This document contains no calculations or measurements, only machine-learned estimates of what each named method would give. Some random noise has been added.

Note that the ML-r2SCAN meta-GGA segregation energy per atom (most stable interface position minus a position inside the semiconductor) for lithium at an interstitial site at the boundary between Ge(110) and a film of Ru (hcp) (remark: an idealized interface) is about -0.96 eV.
For one aluminum atom in place of a host Ge atom at the buried interface of Mo3Ge-covered Ge(110) (remark: an idealized interface), the interface segregation energy at the ML-r2SCAN meta-GGA level of theory is -0.5 eV.
ML-r2SCAN meta-GGA puts the dopant segregation energy (best interface site relative to the semiconductor interior, negative if the interface is preferred) for the Mo3Ge/Ge(100) heterointerface hosting phosphorus on a host lattice site (remark: an idealized interface) at -1.7 eV.
Result for interstitial niobium at the interface of WGe2 (MoSi2 type) on Si(111) (remark: an idealized interface), ML-r2SCAN meta-GGA level, solute segregation energy (energy with the dopant at its preferred interface site less that with it in the semiconductor): about -1.6 eV.
For copper at an interstitial site at the interface that Si(100) forms with Ni3Sn4 (remark: an idealized interface), ML-r2SCAN meta-GGA gives the best-site segregation energy as -1.33 eV.
Density functional theory with ML-r2SCAN meta-GGA puts the solute segregation energy (energy with the dopant at its preferred interface site less that with it in the semiconductor) for the sodium interstitial sitting between the Y2Au (relaxed from COD 2018284) film and the Si(100) surface (remark: an idealized interface) at -1.2 eV.
The ML-r2SCAN meta-GGA value of the interfacial dopant segregation energy for a substitutional indium atom at the boundary between SiGe(110) and a film of Mn5Ge3 (Mn5Si3 type) (remark: an idealized interface) is about -1.3 eV.
If ML-r2SCAN meta-GGA is used for FeGe on Ge(100) with one ruthenium atom in an interstitial position at the interface (remark: an idealized interface), the resulting segregation energy per dopant atom is -3.1 eV.
Within the ML-r2SCAN meta-GGA approximation, the segregation energy (dopant energy at the best interface site minus that inside the semiconductor) for the NiGa (CsCl type)/Si(100) heterointerface hosting an extra vanadium atom between lattice sites (remark: an idealized interface) takes the value about -1.7 eV.
For an extra nitrogen atom between lattice sites in the interfacial region of a-Mg0.8Al0.2O1.1/Si(100) (remark: an idealized interface; a learned potential made the glass), the ML-r2SCAN meta-GGA segregation energy (best interface site versus semiconductor bulk, negative values favour pile-up) is -1.1 eV.
The predicted interfacial segregation energy for an interface between CaSi (CrB type) and Ge(100) containing the Mn_i defect (remark: an idealized interface), using ML-r2SCAN meta-GGA, is about -2.6 eV.
If ML-r2SCAN meta-GGA is used for an interface between LaRh2 and Ge(110) containing interstitial tantalum (remark: an idealized interface), the resulting interface segregation energy (referenced to the dopant inside the semiconductor, negative if the best interface site attracts it) is about -2.7 eV.
ML-r2SCAN meta-GGA puts the interfacial dopant segregation energy for interstitial sodium in the interfacial region of Bi/Si(100) (remark: an idealized interface) at -1.93 eV.
